Estimates, from a fitted model

For each compound: ML-estimated enthalpy of formation [eV per atom]; ML-estimated melting point [K]
Os$_3$O$_8$: -1.0 1600
Na$_4$Zr$_2$Ag$_2$Se$_7$: -1.2 1200
Y$_5$Ir$_3$: -0.72 1700
Re3MoCl18: -0.8 500
Fe2Bi5F21: -2.4 810
Cs$_4$F$_{14}$Pt$_3$: -2.2 830
K$_2$Er$_2$TlBF$_{12}$: -3.5 930
VCrCu2SiO8: -2.1 1500
Cs$_2$SCl$_6$: -1.2 760
Ni$_7$Au$_3$: 0.01 1400
NaGaH$_2$CO$_5$: -1.7 890
MgS$_2$: -1.2 1300